- sinhalite (MgAlBO4): ML-DFT-r2SCAN ν of the strongest IR band 900 cm⁻¹
- Zn2Zr3O8 (C2/m): ML-r2SCAN+U and HSE06 ν of the strongest IR band 277 cm⁻¹
- PdIn2O4 (Cmcm): ML-DFT-r2SCAN ν of the strongest IR band 425 cm⁻¹
- ordered CaSe0.75S0.25 (P2/c): ML-r2SCAN+rVV10 and r2SCAN ν of the strongest IR band 195 cm⁻¹
- Lu2ZnS4 (Fd-3m): ML-r2SCAN+rVV10 and r2SCAN ν of the strongest IR band 192 cm⁻¹
- Cu2Si2Ag4TeSe3S4 (Fmm2): ML-DFT-r2SCAN ν of the strongest IR band 463 cm⁻¹
- Li2La2Th3O10 (I4/mmm): ML-DFT-r2SCAN ν of the strongest IR band 215 cm⁻¹
- Pb3O2(SO3) (Cmc21): ML-r2SCAN+rVV10 and r2SCAN ν of the strongest IR band 895 cm⁻¹